Machine-learning estimates, not calculations

Compound, Functional, Remark, W_sep [J/m²]
P63/mmc Zr(0001) on Immm LiC(011), ML-estimated r2SCAN+rVV10, this method failed a lab check: work of separation, 1.85
Li(110) on MgF2(101) (rutile structure), ML-estimated r2SCAN+rVV10, this method failed a lab check: a work of adhesion's change between two substrates, 0.74
Ca3WO6(001)/monoclinic Al2O3(100) interface, ML-estimated r2SCAN+rVV10, -, 1.45
Ba2Nb5O9(001)/LiAlSi(100) interface, ML-estimated r2SCAN+rVV10, this method failed a lab check: work of separation, 1.84
Ti2O(01-11)/HfGeTe4(010) interface, ML-estimated r2SCAN+rVV10, this method failed a lab check: work of separation, 1.26
Ga(010) in contact with tungsten carbide-type TaN(10−10), ML-estimated r2SCAN+rVV10, "this method has passed no lab check, and failed one on pairs that react", 1.39
Pnnm FeAs2(010) on P63/mmc MoS2(0001), ML-estimated r2SCAN+rVV10, -, 0.3
MgH2(100)/CsAgO(110) interface, ML-estimated r2SCAN+rVV10, -, 0.28
Ce(001) in contact with HfSiO4(100), ML-estimated r2SCAN+rVV10, this method failed a lab check: a work of adhesion's change between two substrates, 1.48
Hf3Si2(111)/CaAg(010) interface, ML-estimated r2SCAN+rVV10, -, 1.8
Pd2Ge(10-10)/Li(110) interface, ML-estimated r2SCAN+rVV10, -, 2.3
Cu3Au(111) in contact with rutile-type GeO2(100), ML-estimated r2SCAN+rVV10, this method failed a lab check: a work of adhesion's change between two substrates, 0.7
P63/mmc PtSb(10-10) on P-3m1 Ni2In3(01-11), ML-estimated r2SCAN+rVV10, -, 1.59
Rb2Te(110)/CuInO2(01-12) interface, ML-estimated r2SCAN+rVV10, -, 0.79
Pt2Si(112)/ScGe(010) interface, ML-estimated r2SCAN+rVV10, -, 2.78
AgMg(110) in contact with MgO(001), ML-estimated r2SCAN+rVV10, this method failed a lab check: a work of adhesion's change between two substrates, 0.55
Pb(100)/YSb(100) interface, ML-estimated r2SCAN+rVV10, -, 0.7
Zr(10-11)/YNi2(111) interface, ML-estimated r2SCAN+rVV10, -, 3.36
InS(010)/RbPrSe2(0001) interface, ML-estimated r2SCAN+rVV10, -, 0.41
Fm-3m Li3Sb(110) on F-43m CdS(110), ML-estimated r2SCAN+rVV10, -, 0.82
Ba3Nb2O8(01-12)/SrAs(10-10) interface, ML-estimated r2SCAN+rVV10, -, 1.12
P63/mmc Re(0001) on P213 PtAl(110), ML-estimated r2SCAN+rVV10, -, 3.61
YB2(11-20)/Zn(10-10) interface, ML-estimated r2SCAN+rVV10, -, 2.34
Fm-3m YP(100) on Im-3m K(100), ML-estimated r2SCAN+rVV10, -, 0.44